Machine-learning estimates for materials that may not exist (not first-principles results):

When Sc2NbB6 (P6/mmm) is calculated with ML-PBEsol, the phonon-limited resistivity at 300 K is 7.6 μΩ cm.
When the (100) surface of CrTi4Pd (C2/c) is calculated with ML-BEEF-vdW, on RPBE's structures, the adsorption energy of S by BEEF-vdW is -3.61 eV.